Estimates, from a fitted model

# ML-estimated highest phonon frequency [cm⁻¹]; ML-estimated Young's modulus [GPa]; ML-estimated thermal conductivity [W/(m K)]; ML-estimated Debye temperature [K]; ML-estimated melting point [kelvins]
Hg0.4Fe0.6S is 387 57 1.70 215 1194
NaAs4RhO12 is 955 82 3.19 387 1096
Na2TeO0.53P5.47 is 743 37.1 1.35 243 819
Ti4P2O9 is 944 150 2.85 549 1533
Na2PdN2 is 854 85 5.2 362 951
Ag2Ge0.96Pt0.04F6 is 639 28.8 0.92 200 687
Mg0.95Ni0.05Ga2F8 is 677 100 4.86 461 1169
NiSiTeO6 is 854 217 7.0 565 1511
Cs3SO8 is 1155 19.1 0.72 163 666
SrCu2Ge2O7 is 873 89 3.23 363 1593
K7Rb2In3Cl18 is 307 19.7 0.84 180 873
MnTe2Br [P2_1/c] is 200 29.3 1.23 156 858
Hf6O is 411 163 10.3 228 2186
Sr2MgSi2S7 is 603 57 1.19 316 1358
K0.98Cs0.02O1.87 is 1137 23.7 1.56 237 731
Ga4C3 is 746 219 10.3 522 1389
KNaCrS6 is 499 31.7 1.33 253 862
NdAlMg is 283 86 2.56 329 1246
Ba2Li2SiP2C2 is 1094 71 2.23 314 1382
Y0.25Er0.75PO4 is 1076 160 5.7 508 1858
NdBi4MoAs3S14 is 388 49.5 0.60 218 1028
Cu2TeS3 is 366 58 1.80 263 830
Y2NBr3 is 436 44.8 2.18 199 1252
H2Co(CrO4)2 is 1755 65 2.26 390 868
KZnH9O6 is 3392 31.8 1.54 352 522
O8Sn4Yb is 737 128 2.86 362 1593
AuMgZn [P-62m] is 246 84 71 237 1041
ZnN is 697 169 8.2 447 1264
La2MgSiO6 is 810 219 5.5 510 2183
LiHfSeN is 592 139 3.82 337 1900
Sr2Fe0.2Mn0.8Te0.91O6 is 741 147 2.69 414 1773
Li2Co(SeO4)2 is 925 73 2.30 394 971